Formula & Functional & Remark & W$_{sep}$ [J m⁻²] \\
\hline
Fm-3m PrH2(111) on Cmcm Ta3N5(001) & ML-r²SCAN+rVV10 & this method failed a lab check & 2.1 \\